Rough figures, taken from calculations and perturbed at random.

[approximate HSE06 with spin–orbit coupling] The impurity segregation energy from the bulk for substitutional S on Si site 6 of plane 4, with 4 Si nearest neighbors, in wide sample 8 of an amorphous Ti₀.₅₀Si₀.₅₀ contact to Si is -1.86 eV.
The entry for S in a void of the film (site 1, with 2 Ti and 3 Si as neighbours) at a contact of amorphous Ti0.50Si0.50 on Si, sample 23 records the approximate r2SCAN (VASP, relaxed) impurity segregation energy from the bulk as about -3.60 eV.
For a system consisting of the tin impurity replacing silicon at film site 1, surrounded by 4 Si atoms, in sample 3 of an amorphous Ti₀.₃₃Si₀.₆₇ contact to silicon, the approximate r2SCAN (VASP, relaxed) impurity segregation energy from the bulk is -0.3 eV.
The impurity segregation energy from the bulk that approximate r2SCAN (Ansatz, on VASP's structure) assigns to B substituting for Ge in atomic layer 1 (site 6, coordinated by 1 Ti, 1 Ge and 2 Si) in wide sample 6 of the interface between Si₀.₅Ge₀.₅ and amorphous Ti₀.₅₀(Si,Ge)0.50 is about 0.0 eV.
[approximate HSE06 with spin–orbit coupling] The impurity segregation energy from the bulk for substitutional S on Si site 2 (3 Ge and 1 Si neighbors) in layer 4 of the a-Ti₀.₃₃(Si,Ge)0.67/Si₀.₅Ge₀.₅ interface (sample 4) is -0.6 eV.
Approximate r2SCAN (VASP, relaxed) puts the impurity segregation energy from the bulk for substitutional Al on Si site 1 (2 Ge and 2 Si neighbors) in layer 4 of the a-Ti₀.₅₀(Si,Ge)0.50/Si₀.₅Ge₀.₅ interface (sample 17) at about -0.28 eV.
The approximate r2SCAN (VASP, unrelaxed, cells: 4) functional places the impurity segregation energy from the bulk for P for Si in plane 2 (site 2, with 4 Si as neighbours) at a contact of amorphous Ni0.50Si0.50 on Si, sample 2 at -0.85 eV.
With the approximate r2SCAN (VASP, relaxed) functional, the impurity segregation energy from the bulk for Sn substituting for Si in plane 2 (site 3, 4 Si neighbors) at the a-Zr₀.₅₀Si₀.₅₀/Si interface, sample 1 works out to -0.1 eV.
The impurity segregation energy from the bulk for Si-site Ga at the junction of amorphous Ti₀.₅₀Si₀.₅₀ with Si (wide sample no. 3, plane 2, site no. 6, local environment: 2 Ti, 4 Si), according to approximate r2SCAN (VASP, unrelaxed, cutoff ev: 500, datasets: semicore), is about -0.8 eV.
In the case of In substituting for Si in plane 3 (site 1, 4 Si neighbors) at the a-Ti₀.₅₀Si₀.₅₀/Si interface, sample 7, the impurity segregation energy from the bulk from approximate HSE06 (Ansatz, unrelaxed, spin orbit: False) is about -0.81 eV.
The approximate r2SCAN (VASP, relaxed, spin orbit: False) value of the impurity segregation energy from the bulk for substitutional In on Si site 1 (4 Ti and 2 Si neighbors) in the film of the amorphous Ti₀.₅₀Si₀.₅₀/Si contact (sample 16) is about -1.65 eV.
For Sn substituting for Si in plane 5 (site 1, 4 Si neighbors) at the a-Mo₀.₃₃Si₀.₆₇/Si interface, sample 3, the impurity segregation energy from the bulk at the approximate HSE06 with spin–orbit coupling level of theory is 0.01 eV.
The short answer is that the approximate HSE06 with spin–orbit coupling impurity segregation energy from the bulk for substitutional Sb on Si site 1 (3 Ge and 1 Si neighbors) in layer 4 of the a-Ti₀.₅₀(Si,Ge)0.50/Si₀.₅Ge₀.₅ interface (sample 7) is about -0.64 eV.
We report the approximate r2SCAN (VASP, relaxed) impurity segregation energy from the bulk for Sb substituting for Si in plane 3 (site 1, 4 Si neighbors) at the a-Ti₀.₅₀Si₀.₅₀/Si interface, sample 3 as -0.1 eV.
We report the approximate HSE06 with spin–orbit coupling impurity segregation energy from the bulk for P substituting for Si in plane 5 (site 1, 4 Si neighbors) at the a-Ti₀.₃₃Si₀.₆₇/Si interface, sample 1 as -0.41 eV.
System: phosphorus replacing silicon at site 1 (surrounded by 1 Ti and 4 Si) in atomic plane 2 of sample 7 of an amorphous Ti₀.₅₀Si₀.₅₀ contact on silicon; functional: approximate HSE06 with spin–orbit coupling; impurity segregation energy from the bulk: about -0.35 eV.
In this work, the impurity segregation energy from the bulk for substitutional Ga on Si site 1 (2 Ge and 2 Si neighbors) in layer 2 of the a-Ti₀.₅₀(Si,Ge)0.50/Si₀.₅Ge₀.₅ interface (sample 9) at the approximate r2SCAN (VASP, relaxed) level is about -0.64 eV.
Approximate HSE06 with spin–orbit coupling | S substituting for Ge in plane 5 (site 6, 1 Ge and 3 Si neighbors) at the a-Ti₀.₅₀(Si,Ge)0.50/Si₀.₅Ge₀.₅ interface, wide sample 3 | impurity segregation energy from the bulk | about -0.7 eV
